Approximate values from a learned model for known or invented materials (not first-principles results).

formula; symmetry; theory; result
CaAlNi₅H₇; No. 4; ML-DFT (r2SCAN); volume per atom 8.47 Å³/atom
La2AlO3P; Cm; ML-DFT (r2SCAN); α_e 18.0 Å³ per formula unit